Estimated by a model fitted to DFT

According to ML-predicted HSE06, the Bi_Si-N_C complex in 4H-SiC has an energy released by the reaction Bi_Si(+1) + N_C(+1) → Bi_Si–N_C(+2) of -0.47 eV.